These calculated values have been blurred a little, so none is exact.

According to approximate DFT-r2SCAN, the (+/-) defect level above the top of the valence band for the Al<sub>Hf</sub>–N<sub>O</sub> pair in ferroelectric orthorhombic HfO<sub>2</sub> equals 2.23 eV.
For the Al<sub>Zr</sub>–Hf<sub>Zr</sub> pair in monoclinic ZrO<sub>2</sub>, the approximate PBE0 (0/-) defect level above the top of the valence band is 1.17 eV.
Entry for the Ta<sub>Hf</sub>–V<sub>O</sub> pair in ordered Hf<sub>0.5</sub>Zr<sub>0.5</sub>O<sub>2</sub> (Pc, monoclinic, an ordered alloy): approximate PBE0 (-/2-) defect level above the top of the valence band = 5.00 eV.
Method: approximate PBE0; property: (+/0) defect level above the top of the valence band; structure: the C<sub>B</sub>–Si<sub>B</sub> pair in h-BN (P6<sub>3</sub>/mmc, hexagonal); value: about 3.02 eV.
The entry for the C<sub>O</sub>–Cu<sub>i</sub> pair in baddeleyite-type HfO<sub>2</sub> (remark: C_O–Cu_i(+7) may not be converged; C_O–Cu_i(+5) may not be converged; a level of C_O–Cu_i may be missing) records the approximate DFT-r2SCAN (7+/5+) defect level above the top of the valence band as about 0.87 eV.
The (0/2-) defect level above the top of the valence band that approximate DFT-HSE06 assigns to the Ga<sub>Si</sub>–H<sub>i</sub> pair in zinc-blende Si<sub>0.5</sub>Ge<sub>0.5</sub> (an ordered alloy) is about 1.1 eV.
